Approximate values from a learned model for real and hypothetical materials (not simulated directly).

Formula, Space group, System, Functional, ΔE for site exchange of a nearby atom pair [eV]
Ti3Si, "P6_3/mmc, #194", "Ti and Si on each other's sites, charge: 0", ML-r2SCAN, 2.16
LaBSe3, "P2_1/c, #14", "B and La on each other's sites, charge: 0", ML-r²SCAN+rVV10, 4.51
CH7RhN9, "C2/c, #15", "C and N on each other's sites, charge: 0", ML-r²SCAN+rVV10, 0.03
Hf2AuGe, "P2_1/m, #11", "Au and Ge on each other's sites, charge: 0", ML-r2SCAN, 0.31
As2O2Se, "R-3m, #166", "As and O on each other's sites, charge: 0", ML-r²SCAN+rVV10, 3.04
GaAlO3, "C2/m, #12", "Al and Ga on each other's sites, charge: 0", ML-r2SCAN, 0.11
orthorhombic dinickel germanide, -, "Ge and Ni on each other's sites, charge: 0", ML-r2SCAN, 2.18
ordered PtGe0.5Si0.5, "Pmn2_1, #31", "Ge and Si on each other's sites, charge: 0", ML-r2SCAN, 0.04
Y2Pt2Al, "C2/c, #15", "Al and Y on each other's sites, charge: 0", ML-r2SCAN, 2.23
PdAsSe, "P2_13, #198", "Pd and As on each other's sites, charge: 0", ML-r2SCAN, 2.09
BaScZr2N4, Imma, "Ba and Zr on each other's sites, charge: 0", ML-r2SCAN, 3.83
WRe2, P63/mmc, "Re and W on each other's sites, charge: 0", ML-r2SCAN, 0.01
ordered Sc0.125Ga0.875N, "Cm, #8", "Ga and Sc on each other's sites, charge: 0", ML-r2SCAN, -0.50
La3Nb6B2W2N11, "Immm, #71", "B and W on each other's sites, charge: 0", ML-r2SCAN, 3.80
Lu2Ti4O11, "C2/m, #12", "Lu and Ti on each other's sites, charge: 0", ML-r2SCAN, 1.84
MAX-phase V2GaC, -, "Ga and V on each other's sites, charge: 0", ML-r2SCAN, 3.52
TiMnGe, P-62m, "Mn and Ti on each other's sites, charge: 0", ML-r2SCAN, 1.24
LiGaSe2, I-42d, "Li and Ga on each other's sites, charge: 0", ML-r2SCAN, 1.45
LiHgTaS4, "I-4, #82", "Ta and Li on each other's sites, charge: 0", ML-r²SCAN+rVV10, 3.09
Zr5Si4, "P6_3/mcm, #193", "Si and Zr on each other's sites, charge: 0", ML-r2SCAN, 4.59
LaAl2Zn2, P-3m1, "Al and Zn on each other's sites, charge: 0", ML-r2SCAN, 0.17
Sn3O5Te, P2/m, "Sn and Te on each other's sites, charge: 0", ML-r2SCAN, 3.33
Ti2CoAg, "P4/mmm, #123", "Co and Ag on each other's sites, charge: 0", ML-r2SCAN, 0.30
CaSeO3, Pnma, "O and Se on each other's sites, charge: 0", ML-r2SCAN, 6.23
MgSiAs2, I-42d, "Si and Mg on each other's sites, charge: 0", ML-r2SCAN, 1.75
Nb3Cu18SiPt3, "Cm, #8", "Si and Nb on each other's sites, charge: 0", ML-r2SCAN, 1.28
Ag3PSe4, "Pmn2_1, #31", "P and Se on each other's sites, charge: 0", ML-r2SCAN, 2.81
Sn5Ag2, "C2/m, #12", "Ag and Sn on each other's sites, charge: 0", ML-r2SCAN, 0.33
CrCoRh6, "P4/mmm, #123", "Co and Cr on each other's sites, charge: 0", ML-r2SCAN, 0.09
BP (boron phosphide), "F-43m, #216", "P and B on each other's sites, charge: 0", ML-r2SCAN, 3.25
LaNi2AlP2O10, "P2_1/m, #11", "La and Ni on each other's sites, charge: 0", ML-r²SCAN+U, 3.21
Si11GeAs6, "R-3, #148", "As and Ge on each other's sites, charge: 0", ML-r²SCAN+rVV10, 0.19